Machine-learning estimates, not calculations

[ML-estimated r2SCAN+rVV10] F-43m GaAs(111)B on F-43m CdS(111)A: work of separation = 1.57 J/m²
[ML-estimated r2SCAN+rVV10] Pmmn TaNi3(100) on P63mc Ru7B3(10-10): work of separation = 4.84 J/m²
[ML-estimated r2SCAN+rVV10] W₂B(211) (I4/mcm) with a Ru(0001) (P6₃/mmc) overlayer: work of separation = 5.71 J/m²
[ML-estimated r2SCAN+rVV10] TaB₂(10-11) (P6/mmm) with a RuO₂(100) (P4₂/mnm) overlayer: work of separation = 2.88 J/m²
[ML-estimated r2SCAN+rVV10] V₂C(110) (Pbcn) with a TbHg(110) (Pm-3m) overlayer: work of separation = 3.38 J/m²
[ML-estimated r2SCAN+rVV10] Si₃Ge(110) (P-4m2) [diamond structure (100)] with a ZrSi(010) (Cmcm) overlayer (remark: this method failed a lab check: work of separation): work of separation = 2.56 J/m²
[ML-estimated r2SCAN+rVV10] CaZrO₃(100) (Pnma) with a RhTe(10-10) (P6₃/mmc) overlayer (remark: this method failed a lab check: work of separation): work of separation = 0.61 J/m²
[ML-estimated r2SCAN+rVV10] K(100) (Im-3m) with a NbRh₃(100) (Pm-3m) overlayer: work of separation = 1.37 J/m²